Estimates, from a fitted model

For each compound: ML-estimated enthalpy of formation [eV per atom]; ML-estimated Debye θ [kelvin]; ML-estimated highest phonon frequency [cm-1]; ML-estimated melting temperature [kelvin]; ML-estimated total thermal conductivity [W/m·K]
barium carbide Ba2C3 (C2/m): -0.17 194 1800 1420 2.46
As3O7F: -1.49 418 1100 958 4.76
LuCO3 (R-3c): -2.71 384 1500 1695 5.4
strontium samarium fluoride SrSm2F8: -4.36 347 470 1384 2.02
KSiSe3: -0.90 165 490 830 1.01
sodium molybdenum nitride Na3MoN3: -0.47 389 930 1033 4.07
Sr2BiBr4Cl3: -1.90 158 240 797 0.387
thallium(III) bromide: -0.58 104 220 427 0.433
Li2Dy2Zr3Ge5: -0.81 334 340 1787 11.7
intermetallic ScIn2: -0.50 251 210 1338 22.1
gadolinium zirconium telluride Gd2ZrTe3: -1.43 214 180 1897 1.95
Cr2TeO4: -1.87 402 710 1705 4.33
GdSb3: -0.66 193 160 1304 11.5
intermetallic RbMg13: 0.01 353 290 830 40.2
cobalt oxide CoO3: -0.63 372 980 579 6.9
potassium gallium fluoride K2GaF5: -3.07 286 590 1020 2.32